Machine-learning estimates, not calculations

{"compound": "Pm-3m CoAl(110) on Pnma Sb2Se3(100)", "method": "surrogate r²SCAN+rVV10", "remark": "this method failed a lab check: work of separation", "W_sep [J m⁻²]": 1.34}
{"compound": "ZnGeN₂ (100) (Pna2₁)/HfO₂ (001) (Pbca) interface", "method": "surrogate r²SCAN+rVV10", "W_sep [J m⁻²]": 1.83}
{"compound": "Tl (0001) in contact with TaN (001) (rock salt structure)", "method": "surrogate r²SCAN+rVV10", "remark": "this method has passed no lab check, and failed one on pairs that react", "W_sep [J m⁻²]": 1.15}
{"compound": "TiSe₂ (0001) (P-3m1)/Ti₈C₅ (0001) (R-3m) interface", "method": "surrogate r²SCAN+rVV10", "W_sep [J m⁻²]": 2.95}